Estimated by a model fitted to DFT

Cu3Sn (100) on a MgI2 (0001) substrate by ML-estimated r2SCAN+rVV10 (remark: this method failed a lab check: work of separation) -> work of separation (WoS) 0.2 J m-2
AlAs (110) on a ZnSnAs2 (100) substrate by ML-estimated r2SCAN+rVV10 -> work of separation (WoS) 1 J m-2
Ba (110) deposited on caesium chloride-structured RuSi (110) by ML-estimated r2SCAN+rVV10 (remark: this method has passed no lab check, and failed one on pairs that react) -> interfacial cleavage energy 1.9 J m-2
PdHg (110) on a ZrTe (10-10) substrate by ML-estimated r2SCAN+rVV10 -> work of separation (WoS) 0.8 J m-2
Re (10-10) on a B6O (0001) substrate by ML-estimated r2SCAN+rVV10 (remark: this method failed a lab check: work of separation) -> work of separation (WoS) 4.8 J m-2
Zr (0001) deposited on TiAl-terminated antiperovskite-structured Ti3AlC (001) by ML-estimated r2SCAN+rVV10 (remark: this method has passed no lab check, and failed one on pairs that react) -> interfacial cleavage energy 3.5 J m-2
Ca (001) deposited on molybdenum disilicide-structured WSi2 (110) by ML-estimated r2SCAN+rVV10 (remark: this method has passed no lab check, and failed one on pairs that react) -> interfacial cleavage energy 2.1 J m-2
Rh (100) on a LiRhO2 (0001) substrate by ML-estimated r2SCAN+rVV10 (remark: this method failed a lab check: work of separation) -> work of separation (WoS) 1 J m-2
ScB12 (110) on an IrO2 (100) substrate by ML-estimated r2SCAN+rVV10 -> work of separation (WoS) 4.3 J m-2
Pm-3m ZrRu(111) on P-421m BaS3(100) by ML-estimated r2SCAN+rVV10 (remark: this method failed a lab check: work of separation) -> work of separation (WoS) 3.1 J m-2
MgAl2O4 (100) on a PrScO3 (100) substrate by ML-estimated r2SCAN+rVV10 -> work of separation (WoS) 2.3 J m-2
Fm-3m Co2FeAl(110) on Pnma YScO3(100) by ML-estimated r2SCAN+rVV10 (remark: this method failed a lab check: work of separation) -> work of separation (WoS) 1.4 J m-2
PbI2 (0001) on a SrP (10-10) substrate by ML-estimated r2SCAN+rVV10 -> work of separation (WoS) 0.6 J m-2
Mo2C (111) on a ZnP2 (001) substrate by ML-estimated r2SCAN+rVV10 (remark: this method failed a lab check: work of separation) -> work of separation (WoS) 2.4 J m-2
TiSi (001) on a Cu2HgSiSe4 (110) substrate by ML-estimated r2SCAN+rVV10 (remark: this method failed a lab check: work of separation) -> work of separation (WoS) 1.2 J m-2
YAg (100) on a SnSe (010) (Cmcm) substrate by ML-estimated r2SCAN+rVV10 (remark: this method failed a lab check: work of separation) -> work of separation (WoS) 2.5 J m-2
PmPo (100) on a NbAs (101) substrate by ML-estimated r2SCAN+rVV10 -> work of separation (WoS) 1.6 J m-2
F-43m GaAs(100) on P-4m2 Ga2AsP(001) [zincblende (100)] by ML-estimated r2SCAN+rVV10 -> work of separation (WoS) 2.8 J m-2
MoSi2 (001) on a TiB (001) substrate by ML-estimated r2SCAN+rVV10 -> work of separation (WoS) 4.7 J m-2
TaGe2 (0001) on a Ti3InN (110) substrate by ML-estimated r2SCAN+rVV10 -> work of separation (WoS) 3.9 J m-2
P63/mmc Sr(10-10) on Pm-3m LuPd(111) by ML-estimated r2SCAN+rVV10 -> work of separation (WoS) 1.8 J m-2
P63/mmc Os(10-10) on P4/nmm BiOBr(001) by ML-estimated r2SCAN+rVV10 (remark: this method failed a lab check: work of separation) -> work of separation (WoS) 0.6 J m-2
P42/mnm Ti2N(111) on Pnnm Pd2B(110) by ML-estimated r2SCAN+rVV10 -> work of separation (WoS) 3.3 J m-2
Fd-3m YNi2(100) on Pm-3m VTc(110) by ML-estimated r2SCAN+rVV10 -> work of separation (WoS) 3.9 J m-2
R-3 MgPSe3(0001) on Pmc21 InGaN2(010) [wurtzite (10-10)] by ML-estimated r2SCAN+rVV10 -> work of separation (WoS) 0.6 J m-2
TiN (001) deposited on olivine-structured BeAl2O4 (100) by ML-estimated r2SCAN+rVV10 (remark: this method failed a lab check: a work of adhesion's change between two substrates) -> interfacial cleavage energy 1.1 J m-2
Nb2GaC (0001) on a BeO (0001)B substrate by ML-estimated r2SCAN+rVV10 (remark: this method failed a lab check: work of separation) -> work of separation (WoS) 2.2 J m-2
NbB (010) on an Ag3PSe4 (010) substrate by ML-estimated r2SCAN+rVV10 (remark: this method failed a lab check: work of separation) -> work of separation (WoS) 2.8 J m-2
cubic C (110) on a Gd2Ti2O7 (110) substrate by ML-estimated r2SCAN+rVV10 -> work of separation (WoS) 1.3 J m-2
P-3m1 Sc2C(10-10) on R-3m Ba3As2O8(0001) by ML-estimated r2SCAN+rVV10 (remark: this method failed a lab check: work of separation) -> work of separation (WoS) 1.2 J m-2
I4/mcm Co2B(101) on P63mc ZnO(0001)A by ML-estimated r2SCAN+rVV10 (remark: this method failed a lab check: work of separation) -> work of separation (WoS) 2 J m-2
ThTe (100) on an YMg (110) substrate by ML-estimated r2SCAN+rVV10 -> work of separation (WoS) 2.1 J m-2